Neural-network predictions for known or invented materials (not calculations)

[ML-r2SCAN] Y0.4Si0.33Mg0.27O1.53 glass (remark: a learned potential made the glass): formation energy = -3.31 eV/atom
[ML-r2SCAN] amorphous S54Y34Ta12 oxynitride with 31% N (remark: a learned potential made the glass): formation energy = -2.28 eV/atom
[ML-r2SCAN] amorphous Si66Sc34 oxynitride with 29% N (remark: a learned potential made the glass): formation energy = -2.56 eV/atom
[ML-r2SCAN] SiTaOxNy glass (Si:Ta = 50:50, O:N = 95:5) (remark: a learned potential made the glass): formation energy = -2.81 eV/atom
[ML-r²SCAN+D3] Ga14Sb20Se12Te54 glass (remark: a learned potential made the glass): formation energy = -0.14 eV/atom
[ML-r2SCAN] Mg0.46Sc0.33Si0.21O1.375 glass (remark: a learned potential made the glass): formation energy = -3.17 eV/atom
[ML-r2SCAN] amorphous Si57Ti43 oxide (remark: a learned potential made the glass): formation energy = -2.94 eV/atom
[ML-r2SCAN] SiSrOxNy glass (Si:Sr = 94:6, O:N = 69:31) (remark: a learned potential made the glass): formation energy = -2.26 eV/atom
[ML-r²SCAN+D3] Ga9Ge27Te64 glass (remark: a learned potential made the glass): formation energy = -0.01 eV/atom
[ML-r2SCAN] amorphous Si86Y10Al4 oxide (remark: a learned potential made the glass): formation energy = -3.00 eV/atom
[ML-r²SCAN+D3] Ga23Ge34S43 glass (remark: a learned potential made the glass): formation energy = -0.32 eV/atom
[ML-r²SCAN+D3] As19Ge14Se9Si14Te44 glass (remark: a learned potential made the glass): formation energy = 0.02 eV/atom